Estimates, from a fitted model

ML-estimated room-temperature thermal conductivity [W/(m K)]:
CsTbI4: 0.421
SSn2O: 2.11
CoSnW: 7.7
Rb3CoSn4: 0.84
Zn2Ge: 21.4
Cu3TaS3.71Se0.29: 3.00
Sr2TeP2: 1.43
K2SiAs2: 1.75
TlAuS: 0.83
Nb0.33Ti0.67S2: 4.65
Rb1.96Cs0.04PtF6 [P21/c]: 1.14
Pt3In2S2: 9.5
Co3Bi4Pt3: 7.2
CaNa4SeO6: 1.87
RbCa0.95Cd0.05F3: 2.73
HoCuP2: 24.0
Yb0.2Sc0.8BO3: 8.0
RbInTe2: 0.94
AgBr0.75Cl0.25: 0.65
MgZrSe3 [R-3c]: 1.66
CeCd2Ni: 16.4
Ti1.015S1.75Se0.25: 3.13
Sn0.65In0.35Te: 0.91
FeSbRh: 18.5